Values estimated by a neural network for real and hypothetical materials (not simulated directly).

Calculations on amorphous Si64Hf23Al13 oxynitride with 16% N with ML-r2SCAN+rVV10 (remark: a learned potential made the glass) yield a formation energy of -2.79 eV atom⁻¹.